Estimates from a network trained on simulations for real and hypothetical materials.

Within ML-r²SCAN, BaMgGeRh (Fm-3m) is found to have a reflectance at a wavelength of 450 nm of 40.0 %.
hexagonal Sr2Y2Cu5Se3S4 (P63/mmc, No. 194) was studied in ML-r2SCAN+rVV10, where its reflectance at a wavelength of 450 nm equals 28.9 %.
Within ML-r²SCAN, Sc5CoPd2 (Pbam) is found to have a reflectance at a wavelength of 450 nm of 45.3 %.
tetragonal BaPd6As2 (P4/mmm, No. 123) was studied in ML-r²SCAN, where its reflectance at a wavelength of 450 nm equals 49.4 %.
tetragonal BaLi2InSe4 (I-42m, No. 121) was studied in ML-r2SCAN+rVV10, where its reflectance at a wavelength of 450 nm equals 18.4 %.
hexagonal Ba5Ni9As7 (P-6, No. 174) was studied in ML-r²SCAN, where its reflectance at a wavelength of 450 nm equals 35.5 %.
Within ML-r²SCAN, orthorhombic Ba2PtGe2Sn (Fmmm, No. 69) is found to have a reflectance at a wavelength of 450 nm of 38.9 %.
orthorhombic LaZn3 (Cmcm, No. 63) was studied in ML-r²SCAN, where its reflectance at a wavelength of 450 nm equals 61.2 %.